Surrogate-model predictions

## monoclinic HfO2 (P21/c), Li_i defect with the Si_Hf substitutional defect as its nearest neighbour
surrogate HSE06 results
remark: shallow levels aren't counted
CBM-referenced depth of ε(0/-1): 1.06 eV

## Si-I, C_i-Fe_i complex
estimated HSE06 results
remark: shallow levels aren't counted
transition level above valence band (0/-1): 1.04 eV

## Ga2O3 (C2/m), vacancy-mediated nickel diffusion, β-phase, on Ga's site, paired with a vacancy of Ga, charge -2
ML-estimated r2SCAN results
activation energy for migration: 2.48 eV

## monoclinic ZrO2 (P21/c), N on O's site next to Na on Zr's site
estimated HSE06 results
remark: shallow levels aren't counted
E_C − ε(+2/+1): 3.72 eV

## 4H-SiC (P63mc), Ag at a site normally held by Si with the S-on-C substitution as its nearest neighbour
surrogate HSE06 results
remark: shallow levels aren't counted
ε(+1/0) − E_V: 0.72 eV

## theta-Al2O3 (C2/m), Co interstitial as a nearest neighbour of the N-on-O substitution
ML-estimated HSE06 results
remark: shallow levels aren't counted
+2/+1 ionization level above the VBM: 1.38 eV

## bulk 2H-MoS2, Se_S substitution paired with Y at a Mo site
ML-estimated HSE06 results
remark: shallow levels aren't counted
-1/-2 thermodynamic level (from VBM): 0.69 eV

## bixbyite Y2O3, first-neighbour pair formed by substitutional Cu on the Y site and substitutional Sc on the Y site
ML-predicted HSE06 results
binding energy of the 0 complex: 0.36 eV

## bulk hexagonal BN, C on B's site next to Li on B's site
ML-estimated HSE06 results
E_B (neutral): 3.91 eV

## diamond-cubic Ge (Fd-3m), Zn-on-Ge substitution as a nearest neighbour of a vacancy left by a missing Ge atom
surrogate HSE06 results
remark: shallow levels aren't counted
-2/-3 thermodynamic level below the CBM: 0.11 eV

## HfSiO4 (I41/amd), vanadium migration by the interstitial mechanism, zircon-type, charge +5
ML-predicted r2SCAN results
migration barrier: 1.09 eV

## α-quartz SiO2, niobium on the silicon site beside germanium on the silicon site
ML-estimated HSE06 results
remark: shallow levels aren't counted
distance of the 0/-1 level below the conduction band: 2.08 eV